Estimates for ideal, clean interfaces

ML-predicted r2SCAN+rVV10 predicts that a rhombohedral CaPtF₆(01-12)/orthorhombic LaBO₃(011) stack has a separation work of 0.6 J/m^2.

ML-predicted r2SCAN+rVV10 gives a hexagonal YGa₂(10-11)/orthorhombic Nb₂C(100) stack a separation work of 2.83 J/m^2.

ML-predicted r2SCAN+rVV10 gives a trigonal CaCd₂Sb₂(01-11)/orthorhombic Sr₃P₄(010) stack a separation work of 0.51 J/m^2.

ML-predicted r2SCAN+rVV10 predicts that an orthorhombic Pd₃Te₂(010)/face-centered cubic Al(110) stack has a separation work of 2.74 J/m^2.

ML-predicted r2SCAN+rVV10 gives Pnnm PtGe2(101) on Fm-3m PbTe(100) (remark: this method failed a lab check: work of separation) a separation work of 1.2 J/m^2.

ML-predicted r2SCAN+rVV10 gives R-3m PtTe(0001) on R-3m CuRhO2(01-12) (remark: this method failed a lab check: work of separation) a separation work of 1.04 J/m^2.

ML-predicted r2SCAN+rVV10 gives a tetragonal Ta₂Si(101)/hexagonal LaSeF(10-10) stack (remark: this method failed a lab check: work of separation) a separation work of 0.87 J/m^2.

ML-predicted r2SCAN+rVV10 predicts that a cubic RbBr(100)/cubic CaO(100) stack has a separation work of 0.32 J/m^2.

ML-predicted r2SCAN+rVV10 predicts that a tetragonal Nb₅Ge₃(110)/orthorhombic RuP₂(010) stack (remark: this method failed a lab check: work of separation) has a separation work of 3.48 J/m^2.

ML-predicted r2SCAN+rVV10 gives a cubic TaN(100)/cubic spinel ZnAl₂S₄(100) stack (remark: this method failed a lab check: work of separation) a separation work of 1.18 J/m^2.

ML-predicted r2SCAN+rVV10 gives a rutile-type RuO₂(100)/H-phase Ti₂AlN(0001) stack a separation work of 6.2 J/m^2.

ML-predicted r2SCAN+rVV10 gives a cubic NdSe(100)/cubic YPd₃(111) stack a separation work of 1.97 J/m^2.

ML-predicted r2SCAN+rVV10 gives a monoclinic Cu₆Sn₅(100)/face-centered cubic Rh(111) stack a separation work of 3.23 J/m^2.

ML-predicted r2SCAN+rVV10 gives P-62m TaN(10-10) on Fm-3m K2Te(110) (remark: this method failed a lab check: work of separation) a separation work of 1.27 J/m^2.

ML-predicted r2SCAN+rVV10 gives a body-centered cubic Ra(100)/tetragonal AgTaF₆(001) stack (remark: this method failed a lab check: work of separation) a separation work of 1.86 J/m^2.

ML-predicted r2SCAN+rVV10 gives a GaSe(0001) (P6₃/mmc)/cubic KBr(110) stack a separation work of 0.2 J/m^2.

ML-predicted r2SCAN+rVV10 gives Fm-3m SrTe(100) on P21/c Ba3P14(010) a separation work of 0.29 J/m^2.

ML-predicted r2SCAN+rVV10 predicts that a tetragonal FePd(001)/tetragonal YSi₂(103) stack has a separation work of 4.09 J/m^2.

ML-predicted r2SCAN+rVV10 gives a CsCl-type TiTc(100)/delafossite PtCoO₂(11-20) stack a separation work of 3.95 J/m^2.

ML-predicted r2SCAN+rVV10 gives a Mo(110)/V₂C(111) (ζ-Fe2N structure) stack (remark: this method has passed no lab check, and failed one on pairs that react) an ideal work of separation (W_sep) of 4.52 J/m^2.

ML-predicted r2SCAN+rVV10 predicts that a cubic RhSi(111)/tetragonal Nb₃B₂(110) stack has a separation work of 4.6 J/m^2.

ML-predicted r2SCAN+rVV10 predicts that a cubic CoSi₂(111)/trigonal Sb₂Te(0001) stack has a separation work of 0.81 J/m^2.

ML-predicted r2SCAN+rVV10 predicts that a tetragonal Sn(110)/monoclinic Bi₂Se₃O₁₀(110) stack (remark: this method failed a lab check: work of separation) has a separation work of 0.49 J/m^2.

ML-predicted r2SCAN+rVV10 gives a CoAl(110)/Sn-terminated SrSnO₃(010) (orthorhombic perovskite structure) stack (remark: this method failed a lab check: a work of adhesion's change between two substrates) an ideal work of separation (W_sep) of 2.13 J/m^2.

ML-predicted r2SCAN+rVV10 predicts that an orthorhombic Sr₂Nb₂O₇(010)/cubic Cu₃TaSe₄(110) stack has a separation work of 0.69 J/m^2.

ML-predicted r2SCAN+rVV10 gives Pm-3m TiIr3(111) on P-1 CaGe2O5(010) (remark: this method failed a lab check: work of separation) a separation work of 1.44 J/m^2.

ML-predicted r2SCAN+rVV10 gives a tetragonal TiSb₂(110)/CuAu-I-type MnPt(101) stack a separation work of 2.65 J/m^2.

ML-predicted r2SCAN+rVV10 predicts that a cubic TaC(100)/monoclinic As₂S₃(010) stack (remark: this method failed a lab check: work of separation) has a separation work of 0.59 J/m^2.

ML-predicted r2SCAN+rVV10 predicts that an orthorhombic GdScO₃(100)/orthorhombic Bi₂SiO₅(100) stack has a separation work of 2.24 J/m^2.

ML-predicted r2SCAN+rVV10 predicts that a trigonal SiO₂(10-10)/orthorhombic ScAlN₂(010) [wurtzite (10-10)] stack has a separation work of 3.48 J/m^2.

ML-predicted r2SCAN+rVV10 predicts that Pnma ZrGe(010) on Fm-3m Ni(111) has a separation work of 3.7 J/m^2.

ML-predicted r2SCAN+rVV10 gives a rhombohedral B₆P(10-11)/cubic RbI(110) stack a separation work of 0.74 J/m^2.